Properties predicted by machine learning (not first-principles results)

Calculations on KTa0.25Nb0.75O3/La0.5Bi0.5ScO3 on SrSnO3(001) with an ML model of a dielectric-dependent hybrid+SOC (remark: this method failed a lab check) yield a valence band offset ΔEv (positive if lower in La0.5Bi0.5ScO3) of -0.60 eV.
With an ML model of a dielectric-dependent hybrid+SOC, we obtain for β-Al1.25In0.25Ga0.5O3/β-AlInxGa1−xO3 (x = 0.25) on a (010) β-Al0.75Ga1.25O3 substrate (remark: this method failed a lab check) a valence band offset ΔEv (positive if lower in β-AlIn0.25Ga0.75O3) of -0.07 eV.
With an ML model of a dielectric-dependent hybrid+SOC, we obtain for BaSnO3/PbZr0.25Sn0.75O3 on BiSc0.25Lu0.75O3(001) (remark: this method failed a lab check) a valence band offset ΔEv (positive if lower in PbZr0.25Sn0.75O3) of -1.03 eV.
Calculations on β-(AlxGa1−x)2O3 (x = 0.25)/β-Al1.25In0.5Ga0.25O3 on a (001) β-Al1.5Ga0.5O3 substrate with an ML model of a dielectric-dependent hybrid+SOC (remark: this method failed a lab check) yield a valence band offset ΔEv (positive if lower in β-Al1.25In0.5Ga0.25O3) of -0.02 eV.
With an ML model of a dielectric-dependent hybrid+SOC, we obtain for β-AlInxGa1−xO3 (x = 0.25)/β-Al1.5In0.25Ga0.25O3 on a (010) β-Ga2O3 substrate (remark: this method failed a lab check) a valence band offset ΔEv (positive if lower in β-Al1.5In0.25Ga0.25O3) of 0.11 eV.
Calculations on β-Al1.25In0.5Ga0.25O3/β-Al0.5In0.25Ga1.25O3 on β-Al0.25In0.25Ga1.5O3(010) with an ML model of a dielectric-dependent hybrid+SOC (remark: this method failed a lab check) yield a valence band offset ΔEv (positive if lower in β-Al0.5In0.25Ga1.25O3) of -0.25 eV.
Calculations on β-Al0.5Ga1.5O3/β-AlIn0.5Ga0.5O3 on β-In0.5Ga1.5O3(−201) with an ML model of a dielectric-dependent hybrid+SOC (remark: this method failed a lab check) yield a valence band offset ΔEv (positive if lower in β-AlIn0.5Ga0.5O3) of -0.03 eV.
With an ML model of a dielectric-dependent hybrid+SOC, we obtain for KxAg1−xTaO3 (x = 0.5)/LaScO3 on a (001) BaTiO3 substrate (remark: this method failed a lab check) a valence band offset ΔEv (positive if lower in LaScO3) of 0.19 eV.
Calculations on BiGaO3/PbTiO3 on a (001) YAlO3 substrate with an ML model of a dielectric-dependent hybrid+SOC (remark: this method failed a lab check) yield a valence band offset ΔEv (positive if lower in PbTiO3) of -0.25 eV.
Calculations on NaNbO3/SrZrO3 on a (001) Sr0.5Pb0.5SnO3 substrate with an ML model of a dielectric-dependent hybrid+SOC (remark: this method failed a lab check) yield a valence band offset ΔEv (positive if lower in SrZrO3) of 0.70 eV.
Calculations on Ba0.5Sr0.5TiO3/KNbO3 on SrTiO3(001) with an ML model of a dielectric-dependent hybrid+SOC (remark: this method failed a lab check) yield a valence band offset ΔEv (positive if lower in KNbO3) of 0.32 eV.
Calculations on β-AlxIn1−xGaO3 (x = 0.75)/β-(AlxGa1−x)2O3 (x = 0.25) on a (001) β-Al1.5Ga0.5O3 substrate with an ML model of a dielectric-dependent hybrid+SOC (remark: this method failed a lab check) yield a valence band offset ΔEv (positive if lower in β-Al0.5Ga1.5O3) of 0.03 eV.
Calculations on Ca0.5Pb0.5Zr0.5Sn0.5O3/K0.5Ag0.5Nb0.75Sb0.25O3 on a (001) SrHfO3 substrate with an ML model of a dielectric-dependent hybrid+SOC (remark: this method failed a lab check) yield a valence band offset ΔEv (positive if lower in K0.5Ag0.5Nb0.75Sb0.25O3) of 0.59 eV.
Calculations on β-Al0.5In0.25Ga1.25O3/β-AlIn0.5Ga0.5O3 on β-Ga2O3(001) with an ML model of a dielectric-dependent hybrid+SOC (remark: this method failed a lab check) yield a valence band offset ΔEv (positive if lower in β-AlIn0.5Ga0.5O3) of 0.03 eV.
Calculations on β-Al0.75In0.5Ga0.75O3/β-Ga2O3 on a (010) β-In0.25Ga1.75O3 substrate with an ML model of a dielectric-dependent hybrid+SOC (remark: this method failed a lab check) yield a valence band offset ΔEv (positive if lower in β-Ga2O3) of 0.00 eV.
Calculations on BiAlO3/BaGeO3 on BaTiO3(001) with an ML model of a dielectric-dependent hybrid+SOC (remark: this method failed a lab check) yield a valence band offset ΔEv (positive if lower in BaGeO3) of 0.52 eV.
With an ML model of a dielectric-dependent hybrid+SOC, we obtain for YLuO3/KNbO3 on a (001) LaAl0.5Ga0.5O3 substrate (remark: this method failed a lab check) a valence band offset ΔEv (positive if lower in KNbO3) of 0.52 eV.
Calculations on LaSc0.75Lu0.25O3/Ba0.5Sr0.5TiO3 on SrTiO3(001) with an ML model of a dielectric-dependent hybrid+SOC (remark: this method failed a lab check) yield a valence band offset ΔEv (positive if lower in Ba0.5Sr0.5TiO3) of 0.06 eV.
Calculations on SrGeO3/PbHfxTi1−xO3 (x = 0.5) on a (001) LaGa0.75Lu0.25O3 substrate with an ML model of a dielectric-dependent hybrid+SOC (remark: this method failed a lab check) yield a valence band offset ΔEv (positive if lower in PbHf0.5Ti0.5O3) of -0.92 eV.
With an ML model of a dielectric-dependent hybrid+SOC, we obtain for β-AlInxGa1−xO3 (x = 0.5)/β-Al1.25In0.5Ga0.25O3 on a (−201) β-Ga2O3 substrate (remark: this method failed a lab check) a valence band offset ΔEv (positive if lower in β-Al1.25In0.5Ga0.25O3) of 0.13 eV.
Calculations on β-AlGaO3/β-In0.25Ga1.75O3 on β-Al0.25In0.25Ga1.5O3(001) with an ML model of a dielectric-dependent hybrid+SOC (remark: this method failed a lab check) yield a valence band offset ΔEv (positive if lower in β-In0.25Ga1.75O3) of -0.07 eV.
Calculations on LaScO3/NaSbO3 on LaScO3(001) with an ML model of a dielectric-dependent hybrid+SOC (remark: this method failed a lab check) yield a valence band offset ΔEv (positive if lower in NaSbO3) of 0.38 eV.
With an ML model of a dielectric-dependent hybrid+SOC, we obtain for PbHfO3/La0.5Y0.5Al0.75Lu0.25O3 on SrTiO3(001) (remark: this method failed a lab check) a valence band offset ΔEv (positive if lower in La0.5Y0.5Al0.75Lu0.25O3) of 0.72 eV.
With an ML model of a dielectric-dependent hybrid+SOC, we obtain for β-AlxIn1−xGaO3 (x = 0.5)/β-Al1.5In0.25Ga0.25O3 on a (−201) β-Ga2O3 substrate (remark: this method failed a lab check) a valence band offset ΔEv (positive if lower in β-Al1.5In0.25Ga0.25O3) of 0.61 eV.